{"formula": "Fr2AuAlSb2 (110)", "sg": "I-42d, tetragonal", "xc": "ML-r²SCAN", "ionisation energy [eV]": 2.81}
{"formula": "HgGa2GeP4 (110)", "sg": "Pmn2_1, orthorhombic", "xc": "ML-r²SCAN", "ionisation energy [eV]": 5.44}
{"formula": "Cs2K2PdBr2Cl2 (110)", "sg": "Pbam, orthorhombic", "xc": "ML-r2SCAN+rVV10", "ionisation energy [eV]": 3.16}
{"formula": "Sr2Zr2P5Br3O17 (1-10)", "sg": "P-1, triclinic", "xc": "ML-r²SCAN", "ionisation energy [eV]": 7.04}
{"formula": "HgCdSbBr", "sg": "Pmma", "case": "(001) surface", "xc": "ML-r2SCAN+rVV10", "ionisation energy [eV]": 5.63}
{"formula": "Sb4W3S7 (100)", "sg": "Fm-3m, cubic", "xc": "ML-r²SCAN", "ionisation energy [eV]": 4.77}
{"formula": "barium gallate (001)", "sg": "P2_1, monoclinic", "xc": "ML-r²SCAN", "ionisation energy [eV]": 5.22}
{"formula": "Ca5ZrTi4O15 (01-12)", "sg": "R-3m, rhombohedral", "xc": "ML-r²SCAN", "ionisation energy [eV]": 5.89}
{"formula": "Rb2CaAlSb4", "sg": "P21", "case": "(011) surface", "xc": "ML-r²SCAN", "ionisation energy [eV]": 3.26}
{"formula": "ScNbO3 (10-12)", "sg": "P-62m, hexagonal", "xc": "ML-r²SCAN", "ionisation energy [eV]": 3.80}
{"formula": "NaMoTeS", "sg": "P63mc", "case": "(11-20) surface", "xc": "ML-r2SCAN+rVV10", "ionisation energy [eV]": 4.05}
{"formula": "KYS2 (10-14)", "sg": "R-3m, rhombohedral", "xc": "ML-r2SCAN+rVV10", "ionisation energy [eV]": 5.03}